Estimated by a model fitted to DFT

crystal	space group	system	functional	remark	result
β-Ga2O3	-	first-neighbour pair formed by an interstitial Cu atom and the C_i defect	estimated HSE06	shallow levels aren't counted	ε(+4/+3) measured down from the conduction band edge 3.02 eV
wurtzite GaN	P63mc	Hf_Ga substitutional defect and the Be_i defect side by side	ML-predicted HSE06	shallow levels aren't counted	ε(+3/+1) measured down from the conduction band edge 0.36 eV
β-Si3N4	-	complex of one Na atom in place of a host Si atom and S at a site normally held by N at nearest-neighbour separation	ML-HSE06	shallow levels aren't counted	+2/+1 thermodynamic level below the CBM 5.72 eV